compound & symmetry & case & method & remark & result \\
\hline
IrO2(110)/Ca3BN3(110) interface & - & - & ML-r2SCAN+rVV10 with HSE06 band edges & this method failed a lab check & electron barrier 1.01 eV \\
MnBaB2O5(0 0 1) & P2_1/c, monoclinic & from the bulk band edges & ML-r2SCAN+U & - & ionization energy 4.48 eV \\
TaK3S4 & Pnma, orthorhombic & - & ML-r2SCAN and r2SCAN+rVV10 & - & electronic permittivity 3.59 \\
WCaO4 & P2_1/c, monoclinic & one calcium and one oxygen atom with their lattice sites swapped, charge: 0 & ML-r2SCAN meta-GGA & - & energy to exchange two nearby atoms 7.25 eV \\
amorphous 50SnO2-28CaO-11SiO2-11WO3 (mol%) & - & - & ML-r2SCAN with HSE06's shift & a learned potential made the glass; this method failed a lab check & predicted Tauc gap 3.78 eV \\
Gd5Au2Sb & I4/mcm & (213) surface & ML-r2SCAN+rVV10 & - & surface energy 1.15 J/m² \\
Y3Si5 on a GaN(0001) substrate & - & - & ML-r2SCAN with HSE06 band edges & this method failed a lab check & electron barrier 0.61 eV \\
MoSO4·3H2O & Cc, monoclinic & - & ML-r2SCAN+U & without LO-TO splitting & highest zone-center phonon 3635 cm⁻¹ \\
Nb3PN & Cmcm & - & ML-GGA-PBEsol & - & phonon-limited resistivity at 300 K 51 μΩ cm \\
Rb3YB2O6(10-11) & R-3m, rhombohedral & from the bulk band edges & ML-r2SCAN+rVV10 & - & ionization energy 3.73 eV \\
Zn8Ca3K2Ge2As10 & P-1, triclinic & at 300 K & ML-r2SCAN meta-GGA & - & isotopically pure lattice thermal conductivity 1.37 W/(m K) \\
V3B4(001)/Ca2Pt3O8(0001) interface & - & - & ML-r2SCAN+rVV10 with HSE06 band edges & this method failed a lab check & electron barrier 0.98 eV \\
Ti2PbO6 & C2/m, monoclinic & interstitial hydrogen & ML-r2SCAN with HSE06 band edges & further charges may be stable & transition level above valence band (+1/0) 2.19 eV \\
AlPbK & P6_3mc, hexagonal & - & ML-HSE06 hybrid DFT & - & predicted band gap 0.14 eV \\
Ta2Be4SiNi12 & I4mm, tetragonal & - & ML-r2SCAN meta-GGA & - & shear modulus 102 GPa \\
BeLiP & P4/nmm, tetragonal & phosphorus-site tin & ML-HSE06 hybrid DFT & further charges may be stable & transition level above valence band (0/-1) 0.63 eV \\
GaIn2BiS6 & P2_1/m, monoclinic & sulfur-site selenium, in the growth that favours it most & ML-r2SCAN+rVV10 with HSE06 band edges & further charges may be stable & formation energy with Fermi level in mid gap 0.11 eV \\
Cu2CdSnTeSe3 & Cm & N on Se's site, in the growth that favours it most & ML-r2SCAN+rVV10 with HSE06 band edges & further charges may be stable & formation energy with Fermi level in mid gap 2.86 eV \\
Si0.90625Sn0.09375/P0.53125Sn0.46875 heterojunction grown on GaAs(001) & - & - & ML-HSE06+SOC & this method failed a lab check & hole barrier from the first layer into the second -0.09 eV \\
CuPd(110) on ZrC(001) (rock salt structure) & - & - & ML-r2SCAN+rVV10 & this method failed a lab check & work of separation 2.80 J/m² \\
amorphous S78Sn19Ga3 oxide & - & - & ML-r2SCAN+rVV10 & a learned potential made the glass & density 3.42 g/cm³ \\
a-Ti0.9Ba0.1O1.63N0.18/GaN heterojunction & - & - & ML-r2SCAN with hybrid band edges & a learned potential made the glass; this method failed a lab check & electron barrier 0.66 eV \\
In3Sc15Ge3B2Se3S10 & R3m, rhombohedral & - & ML-r2SCAN meta-GGA & - & plasma frequency 2.29 eV \\
amorphous 80.2MgO-19.8Y2O3 (mol%) & - & - & ML-r2SCAN meta-GGA & a learned potential made the glass & static dielectric constant 13.7 \\
SnFeTi2 & P2_1/m, monoclinic & - & ML-r2SCAN meta-GGA & - & plasma frequency 1.99 eV \\
GeCa3Se4 & P4/mmm, tetragonal & - & ML-r2SCAN+rVV10 & without LO-TO splitting & highest zone-center phonon 224 cm⁻¹ \\
InAs/Zn0.0625Mg0.9375Se0.5Te0.5 heterojunction grown on Hg0.125Mg0.875Se(001) & - & - & ML-HSE06+SOC & this method failed a lab check & hole barrier from the first layer into the second 0.94 eV \\
amorphous SiO2/HfO2 interface modified by an oxide layer of 75 at.% Ti and 25 at.% V on a cation basis & - & - & ML-r2SCAN meta-GGA & a learned potential made the glass; this method failed a lab check; the HfO2 is largely crystalline & threshold shift -0.172 V \\
C & P6_3/mmc, hexagonal & isolated Ga solute atom & ML-r2SCAN+rVV10 & - & heat of solution from its element 6.91 eV \\
PbCeF6 & P2/c & - & ML-r2SCAN meta-GGA & - & static dielectric constant 22.8 \\
HfN on a c-BN(110) substrate & - & - & ML-r2SCAN with HSE06 band edges & this method failed a lab check & electron barrier 3.15 eV \\
Se2NiS & P21/m & - & ML-r2SCAN meta-GGA & - & predicted band gap 0.00 eV \\